{"compound": "RhPtInSb (rhodium platinum indium antimonide)", "space_group": "Pmn21", "system": "(0 0 1) facet", "method": "ML-DFT-r2SCAN", "surface energy [J/m2]": 1.14}
{"compound": "Ti2GaC(10-10) (P63/mmc)/AgInSe2(101) (I-42d) Schottky contact", "method": "ML-r²SCAN+rVV10 with HSE06 band edges", "remark": "this method failed a lab check", "electron barrier [eV]": -0.16}
{"compound": "ordered Sn0.5Ge0.5As", "space_group": "I-42d", "system": "Sn vacancy migration, path: the easiest", "method": "ML-r²SCAN on a learned potential's paths", "migration barrier [eV]": 0.98}
{"compound": "MgSb6", "space_group": "P-31m", "method": "ML-DFT-HSE06", "predicted band gap [eV]": 0.00}
{"compound": "YBi4P3O15", "space_group": "P-3", "method": "ML-DFT-r2SCAN", "electronic permittivity by r2SCAN": 4.26}
{"compound": "Ca3YAs3", "space_group": "P213", "method": "ML-HSE06+D3", "energy of formation [eV/atom]": -1.46}
{"compound": "Cd2SeTe(001) contacted by Sr5Si3", "method": "ML-DFT-r2SCAN", "interface energy [J/m²]": -1.79}
{"compound": "Tc3Ag in contact with amorphous ZrO2", "method": "ML-DFT-r2SCAN", "remark": "a learned potential made the glass; this method failed a lab check", "effective work function [eV]": 4.08}